All values below are estimates from a machine-learned model of what the named method would give, not calculations or measurements. Some random noise has been added.

The entry for the Al interstitial bound to a monovacancy with four Te substituted in its first shell in diamond cubic Si (Fd-3m) records the surrogate HSE06 attachment energy (one extra neutral interstitial joining a neutral cluster, positive if bound) as about -0.3 eV.
Going by surrogate HSE06, the trapping energy (energy released when the neutral cluster binds one more neutral interstitial) for a cluster of four N substituted next to a vacancy in Si after capturing a single S interstitial should be 1.4 eV.
The entry for diamond cubic Si (Fd$\bar{3}$m) containing an extra Mn atom between lattice sites attached to the dopant-decorated vacancy B4V (remark: all defects neutral) records the surrogate HSE06 stepwise interstitial binding energy as 2.69 eV.
The binding energy (positive if they attract) (between neutral defects) that surrogate HSE06 assigns to interstitial Li next to interstitial Sc in zinc-blende SiGe (F-43m, an ordered alloy) is about 1.10 eV.
In the surrogate HSE06 description of a Sb-on-Ge substitution complexed with interstitial F in zinc-blende SiGe (#216, an ordered alloy), the binding energy of the complex for neutral pair from neutral constituents (positive means attraction) is 1.57 eV.
According to surrogate HSE06, the binding energy (energy cost of separating the pair) for neutral defects for Co substituting for Si paired with Co substituting for Ge in zinc-blende SiGe (ordered alloy phase) equals about 0.4 eV.
The entry for In on Si's site next to Zn on Si's site in diamond cubic Si (Fd-3m) records the surrogate HSE06 Eb (neutral pair from neutral constituents, positive if bound) as about 0.34 eV.
Question: For the Zn_{Ge}–Au_{i} complex in germanium, what is the E_bind (neutral pair from neutral constituents, positive = bound) in surrogate HSE06? Answer: 1.1 eV.
Within surrogate HSE06, the attachment energy (one extra neutral interstitial joining a neutral cluster, positive if bound) for a vacancy with two Se on neighbouring lattice sites in diamond cubic silicon after capturing an interstitial Cl atom comes to about 3.6 eV.
In the case of interstitial Mn next to interstitial Pd in diamond-cubic Ge (Fd-3m), the binding energy (positive if they attract) (between neutral defects) from surrogate HSE06 is 1.1 eV.
In this work, the interstitial binding energy (relative to the existing neutral cluster and a distant neutral interstitial, positive if bound) for diamond cubic silicon (Fd-3m, No. 227) containing one Au atom in an interstitial position attached to a vacancy whose nearest neighbours include three Sn at the surrogate HSE06 level is 3.02 eV.
Checked the surrogate HSE06 attachment energy (one extra neutral interstitial joining a neutral cluster, positive if bound) for silicon containing interstitial Na attached to a complex of one vacancy and three Te on adjoining lattice sites and got 1.2 eV.
Using surrogate HSE06, we find that the total neutral-cluster binding energy for a complex of one vacancy and one N and three Sn on adjoining lattice sites in diamond-cubic germanium (Fd-3m) is about 3.19 eV.
Property: capture energy (drop in energy on adding one neutral interstitial to the neutral cluster); system: the defect in diamond cubic Si made by adding interstitial H to a monovacancy with two Sn substituted in its first shell; surrogate HSE06 value: 2.4 eV.
Checked the surrogate HSE06 complex binding energy for neutral defects (isolated defects minus complex) for Ga on Si's site next to interstitial B in diamond cubic Si (Fd-3m) and got 1.7 eV.
With surrogate HSE06, the incremental interstitial binding energy for one Ni atom in an interstitial position trapped by a complex of one vacancy and one P on adjoining lattice sites in Si (remark: all defects neutral) is 3.58 eV.
In this work, the binding energy (positive if they attract) (between neutral defects) for a defect pair of a substitutional vanadium impurity and an interstitial vanadium atom in α-germanium at the surrogate HSE06 level is about 2.4 eV.
Surrogate HSE06 predicts the binding energy (positive if they attract) (between neutral defects) for B on Si's site next to Pd on Si's site in diamond cubic Si (Fd-3m) to be 0.1 eV.
